Surrogate-model predictions

Compound, Method, Remark, Interfacial work of separation [J m-2]
AuSn (10-11)/RbErS2 (0001) junction, ML-predicted r2SCAN+rVV10, this method failed a lab check: work of separation, 0.4
CuS (0001)/CaMg2As2 (0001) junction, ML-predicted r2SCAN+rVV10, this method failed a lab check: work of separation, 1
Ti5Si4 (001)/RbBr (110) junction, ML-predicted r2SCAN+rVV10, this method failed a lab check: work of separation, 0.6
Nb (110)/BaNb4O6 (001) junction, ML-predicted r2SCAN+rVV10, -, 2.3
Cu3Au (110)/K2Se (110) junction, ML-predicted r2SCAN+rVV10, this method failed a lab check: work of separation, 1
Ta2N (10-10)/Mo2C (010) junction, ML-predicted r2SCAN+rVV10, -, 7
TiRe (100)/TlCl (110) junction, ML-predicted r2SCAN+rVV10, this method failed a lab check: work of separation, 1.3
CuZn (110) bonded to MoN (0001), ML-predicted r2SCAN+rVV10, "this method has passed no lab check, and failed one on pairs that react", 2.4
ScSe (100)/ZrSi2 (001) junction, ML-predicted r2SCAN+rVV10, -, 1.7
Rh (111) bonded to LiAlO2 (100), ML-predicted r2SCAN+rVV10, this method failed a lab check: a work of adhesion's change between two substrates, 0.8
RhSi (111)/RbLaO2 (0001) junction, ML-predicted r2SCAN+rVV10, this method failed a lab check: work of separation, 0.6
LuNbO4 (010)/polar orthorhombic ZrO2 (100) junction, ML-predicted r2SCAN+rVV10, -, 2.9